Estimated by a model fitted to DFT

tetragonal GeO2 (100)/CuInSe2 (101) junction
functional: ML-estimated r2SCAN+rVV10
ideal work of separation: 0.27 J m-2

YB6 (111)/FeP2 (001) junction
functional: ML-estimated r2SCAN+rVV10
remark: this method failed a lab check: work of separation
ideal work of separation: 2.45 J m-2